Estimates for ideal, clean interfaces

surrogate r2SCAN+rVV10 predicts that the cubic ZrIr3(100)/cubic ScPtSb(100) interface (remark: this method failed a lab check: work of separation) has a work of separation W_sep of 3.3 J/m2.
surrogate r2SCAN+rVV10 predicts that the cubic Ti3InN(100)/hexagonal VP(10-10) interface has a work of separation W_sep of 3.1 J/m2.
surrogate r2SCAN+rVV10 predicts that the cubic BP(100)/tetragonal AgYTe2(100) interface has a work of separation W_sep of 1.5 J/m2.
surrogate r2SCAN+rVV10 gives the tetragonal NbIr(101)/tetragonal ZrGeO4(001) interface (remark: this method failed a lab check: work of separation) a work of separation W_sep of 2.1 J/m2.
surrogate r2SCAN+rVV10 predicts that the hexagonal Tm(0001)/cubic RuAl(100) interface has a work of separation W_sep of 5.1 J/m2.
surrogate r2SCAN+rVV10 gives P63/mmc Zn(10-10) on Immm Nb3B4(001) a work of separation W_sep of 3.3 J/m2.
surrogate r2SCAN+rVV10 gives the cubic YZn(111)/trigonal HfS2(0001) interface (remark: this method failed a lab check: work of separation) a work of separation W_sep of 1.7 J/m2.
surrogate r2SCAN+rVV10 gives the cubic TbAs(100)/orthorhombic Ga(111) interface a work of separation W_sep of 1.2 J/m2.
surrogate r2SCAN+rVV10 predicts that the rhombohedral Ni3S2(10-11)/hexagonal Zr(0001) interface has a work of separation W_sep of 3.6 J/m2.
surrogate r2SCAN+rVV10 gives TiN(001) on CaMoO4(112) (scheelite structure) (remark: this method failed a lab check: a work of adhesion's change between two substrates) a work of separation W_sep of 0.8 J/m2.
surrogate r2SCAN+rVV10 predicts that the tetragonal ZrSiO4(100)/orthorhombic Pb3O4(110) interface has a work of separation W_sep of 0.9 J/m2.
surrogate r2SCAN+rVV10 predicts that P63/mmc TiSe(10-10) on P4/nmm BaHI(001) (remark: this method failed a lab check: work of separation) has a work of separation W_sep of 0.2 J/m2.
surrogate r2SCAN+rVV10 predicts that P63/mmc Cd(0001) on R-3c LaCuO3(10-14) has a work of separation W_sep of 1.4 J/m2.
surrogate r2SCAN+rVV10 predicts that the TiSi2(001) (Fddd)/cubic YB6(110) interface has a work of separation W_sep of 3 J/m2.
surrogate r2SCAN+rVV10 gives the cubic ZnSe2(100)/tetragonal SrS2(001) interface a work of separation W_sep of 0.6 J/m2.
surrogate r2SCAN+rVV10 gives F-43m YNiSb(110) on R-3m RbSmO2(10-14) a work of separation W_sep of 1 J/m2.